Properties predicted by machine learning for materials that may not exist (not first-principles results):

GaZnHfOx glass (Ga:Zn:Hf = 47:36:17) by ML-r2SCAN+rVV10 (remark: a learned potential made the glass) -> density 6.21 g/cm³
amorphous Si47Ge32Al14Ba7 oxide by ML-r2SCAN+rVV10 (remark: a learned potential made the glass) -> density 3.09 g/cm³
Zn–Ge–Te–Se glass (31 at.% Zn, 10 at.% Ge, 7 at.% Te and 52 at.% Se) by ML-r2SCAN+rVV10 (remark: a learned potential made the glass) -> density 4.78 g/cm³
amorphous Ni47P43B10 oxynitride with 50% N by ML-r2SCAN+rVV10 (remark: a learned potential made the glass) -> density 3.73 g/cm³
Si-Ti-O-N glass (cation ratio Si:Ti = 85:15, N/(N+O) = 0.15) by ML-r2SCAN+rVV10 (remark: a learned potential made the glass) -> density 2.53 g/cm³
SiHfSrOx glass (Si:Hf:Sr = 65:24:11) by ML-r2SCAN+rVV10 (remark: a learned potential made the glass) -> density 4.05 g/cm³
Hf-Mg-Ta-O-N glass (cation ratio Hf:Mg:Ta = 48:33:19, N/(N+O) = 0.56) by ML-r2SCAN+rVV10 (remark: a learned potential made the glass) -> density 8.19 g/cm³
amorphous Si25Sn11Y10Se54 by ML-r2SCAN+rVV10 (remark: a learned potential made the glass) -> density 4.17 g/cm³